W2VAl8 (space group C2/m) by ML-r2SCAN => modulus of rigidity 109 GPa
monoclinic Ca2H3B5O11 (space group #5), V_{O} (q = 0), O-rich conditions by ML-r2SCAN => E_f 4.57 eV
Sc3In on GaAs(001) by ML-r2SCAN with HSE06 band edges (remark: this method failed a lab check) => Schottky barrier to the conduction band 0.27 eV
monolayer PbI2 on Co(10-10) by ML-r2SCAN+rVV10 => unrelaxed work of separation W_sep 0.58 J/m2
cubic Ca12Zn3AlTe16 (space group #217) by ML-r2SCAN+rVV10 => bulk elastic modulus 35.9 GPa
monoclinic ScTi8Co2Ag2 (space group #12) by ML-r2SCAN => unscreened plasma frequency 1.98 eV
LaPb3 on AlN(0001) by ML-r2SCAN => areal energy density of the interface 1.30 J/m2
orthorhombic BiPoONF2 (space group #25) by ML-r2SCAN0 => static dielectric constant 42.6
RbNbS5 (space group P21/c), In on Nb's site by ML-r2SCAN with HSE06 band edges (remark: further charges may be stable) => ε(0/-) − Ev 0.97 eV
As2Te3(001) (C2/m)/Zn2SnO4(100) (Imma) [spinel (110)] heterointerface, lattice match 2 by ML-r2SCAN+rVV10 with HSE06 band edges => valence band offset (As2Te3 relative to Zn2SnO4) 2.30 eV
a-Si0.59Hf0.41O0.364N1.091 by ML-r2SCAN+rVV10 (remark: a learned potential made the glass) => formation energy relative to the pure elements -1.78 eV/atom
orthorhombic LaLuTeO6 (space group #21) by ML-r2SCAN+rVV10 => bulk elastic modulus 142 GPa
SrMg2Bi2(0001) (P-3m1)/Ba3As2O8(0001) (R-3m) heterointerface by ML-r2SCAN+rVV10 with HSE06 band edges => valence band offset (SrMg2Bi2 relative to Ba3As2O8) 5.10 eV
monoclinic NbFeP3Ir3O16 (space group #6), Fe–Nb antisite pair, charge: 0 by ML-r2SCAN => formation energy of a close antisite pair 0.84 eV
La12HfTcSn2O24 (space group P-1) by ML-r2SCAN => modulus of rigidity 39.5 GPa
P6/mmm MgB2(10-10) on P-3m1 CaI2(0001) by ML-r2SCAN+rVV10 with HSE06 band edges (remark: this method failed a lab check) => Schottky barrier to the conduction band 1.21 eV